Output of a DFT surrogate for real and hypothetical materials.

When Au₄CaCuZr [Pm] is calculated with ML-DFT-r2SCAN, the resistivity at 300 K is 23.8 μΩ cm. We ran ML-DFT-HSE06 on AgAs₄I₂₀Sr₈Tl₃Y₄ [Cm] and found that its estimated band gap is 1.87 eV. We ran ML-DFT-HSE06 on amorphous Si53Al47 oxide (remark: a learned potential made the glass) and found that its estimated gap with tail states is 5.74 eV. We ran an ML model of a dielectric-dependent hybrid + SOC on a β-Ga₂O₃/β-(AlₓIn₁₋ₓ)₂O₃ (x = 0.75) heterostructure, coherently strained to (2̄01)-oriented β-Al₀.₂₅Ga₁.₇₅O₃ (remark: this method failed a lab check) and found that its electron barrier from the first layer into the second is 0.98 eV. When Cl2IrPtSi2 [P21] is calculated with ML-DFT-r2SCAN, the shear modulus is 19.5 GPa. When a GaSb/In₀.₅Al₀.₅As₀.₀₆₂₅P₀.₉₃₇₅ heterostructure, coherently strained to (001)-oriented In₀.₁₈₇₅Al₀.₈₁₂₅P is calculated with ML-HSE06 + SOC (remark: this method failed a lab check), the electron barrier from the first layer into the second is 0.04 eV. When crystalline Ir deposited on HfSiO₄ is calculated with ML-DFT-r2SCAN (remark: a learned potential made the glass), the unrelaxed work of separation is 0.74 J/m². When a film of Al₀.₈Nb₀.₂O₁.₇ on GaN is calculated with ML-r²SCAN with hybrid band edges (remark: a learned potential made the glass; this method failed a lab check), the electron barrier is 1.91 eV. We ran ML-HSE06 + SOC on MgS0.375Te0.625/ZnTe on GaSb(110) (remark: this method failed a lab check) and found that its hole barrier from the first layer into the second is -0.91 eV. When hexagonal GaS(0001)/rhombohedral KErS₂(101̄4) is calculated with ML-r²SCAN+rVV10 with HSE06 band edges (remark: 4f levels left out), the valence offset (film less substrate) is -0.66 eV. We ran ML-DFT-r2SCAN on PtAl₂ on top of InGaAs₂(001) and found that its interface energy is 0.90 J/m². When Ge₂MgMnO₆ [C2/c] is calculated with ML-r²SCAN+U, with HSE06's ε∞, the static permittivity is 8.7. When amorphous (WO₃)₀.₆₀₁(Ga₂O₃)₀.₀₉₃(SiO₂)₀.₁₇₅(SnO₂)₀.₁₃₁ is calculated with ML-r²SCAN+rVV10 (remark: a learned potential made the glass), the formation energy is -2.23 eV/atom. When Y5Ge3 on InAlP2(110) is calculated with ML-DFT-r2SCAN, the interface energy is -0.81 J/m². When the (100) surface of Cs2GaP3O10 [P21/c] is calculated with ML-DFT-r2SCAN, the ionization potential is 6.25 eV. When In in Cu at 900 K is calculated with ML-DFT-r2SCAN, the free energy of segregation to grain boundaries is -0.54 eV. We ran an ML model of a dielectric-dependent hybrid + SOC on a SrSnₓTi₁₋ₓO₃ (x = 0.5)/NaTaₓSb₁₋ₓO₃ (x = 0.5) heterostructure, coherently strained to (001)-oriented SrSnO₃ (remark: this method failed a lab check) and found that its hole barrier from the first layer into the second is 0.14 eV. We ran ML-DFT-r2SCAN on CrGeIr [Pnma] and found that its resistivity at 300 K is 103 μΩ cm. We ran ML-DFT-r2SCAN on In₅Mg₄Pd₂₃Zn₁₀ [I4̄m2] and found that its shear modulus is 46.5 GPa. When Co₃Mg₂Ni₄Sb₇Sn [R3̄m] is calculated with ML-DFT-r2SCAN, the estimated band gap is 0.00 eV. We ran ML-r²SCAN with HSE06 band edges on Sn vacancy in LaSnSbO6 [P-31c] (in the growth that favours it most) (remark: further charges may be stable) and found that its formation energy with Fermi level in mid gap is 6.29 eV. When C₄InV₃ [Pm3̄m] is calculated with ML-DFT-r2SCAN, the mean linear thermal expansion at 300 K is 10.9 ppm/K. When Mn₆Nb₁₀Sc₅ [Amm2] is calculated with ML-DFT-PBEsol, the resistivity at 300 K is 187 μΩ cm. We ran ML-DFT-HSE06 on sulfur-site nitrogen (NS) in AgGaSTe [Cc] (remark: further charges may be stable) and found that its transition level above valence band (0/-1) is 0.11 eV. When Ba2CdO2Te [P4/mmm] is calculated with ML-DFT-HSE06, the energy of formation is -1.94 eV per atom. When Cs₃Np₃PaS₈ [R3̄m] is calculated with ML-DFT-HSE06, the estimated band gap is 1.15 eV. When ordered YMg₀.₅Zn₀.₅ [P4mm] is calculated with ML-DFT-r2SCAN, the plasma frequency is 3.17 eV. We ran ML-DFT-r2SCAN on O₄Sn [I4₁/amd] (evaluated at temperature T = 300 K) and found that its isotopically pure lattice thermal conductivity is 8.7 W/(m K). We ran ML-DFT-r2SCAN on Mn₂Sn₁₂V [C2/c] (remark: without LO-TO splitting) and found that its top optical phonon is 217 cm⁻¹. We ran ML-r²SCAN+rVV10 on the CuGaSe₄Zn₂ (113̄) surface [P2₁/c] and found that its ionization potential is 5.36 eV. We ran ML-r²SCAN+rVV10 with HSE06 band edges on Pnma MoO3(100) on P21/c Ba2TiO4(10-1) and found that its valence offset (film less substrate) is -2.08 eV. We ran ML-r²SCAN+rVV10 with HSE06 band edges on monolayer MoSe2 on In(001) (remark: this method failed a lab check) and found that its electron barrier is 0.53 eV.